Compound & Method & Remark & Elastic modulus (E) [GPa] \\
\hline
amorphous Si$_{42}$Te$_{58}$ (at.%) & ML-r2SCAN+rVV10 & a learned potential made the glass & 21.8 \\
amorphous Si$_8$Sb$_{37}$Se$_{55}$ (at.%) & ML-r2SCAN+rVV10 & a learned potential made the glass & 18.0 \\
amorphous Hf61Sr34Nb5 oxide & ML-r2SCAN+rVV10 & a learned potential made the glass & 99 \\
amorphous Ge19Si5Se64Te12 & ML-r2SCAN+rVV10 & a learned potential made the glass & 13.9 \\